1. Be3Bi on amorphous HfO2 with 2 O/nm² between them: ML-r²SCAN (remark: a learned potential made the glass; this method failed a lab check) WF_eff 3.57 eV